Compound, Space group, Functional, Transverse sound velocity [km/s]
Ga₄Pd₂Sr₃, "C2/m, No. 12", ML-r2SCAN meta-GGA, 1.90